Machine-learning estimates, not calculations

{"compound": "α-Tl(0001) deposited on MgCu2-type ScNi₂(111)", "method": "ML-estimated r2SCAN+rVV10", "interfacial work of separation [J m-2]": 2.18}